| Crystal | Space group | System | Theory | Remark | Result |
|---|---|---|---|---|---|
| Sb (elemental antimony) | R$\bar{3}$m, rhombohedral | isolated Ni impurity | ML-r2SCAN+rVV10 | - | heat of solution from its element 0.98 eV |
| silver zinc indium sulfide Ag$_{2}$ZnIn$_{2}$S$_{5}$ | P$\bar{3}$1c, trigonal | sulfur vacancy (V$_{\mathrm{S}}$) | ML-DD-RSH-CAM | further charges may be stable | transition level above valence band (0/-1) 1.15 eV |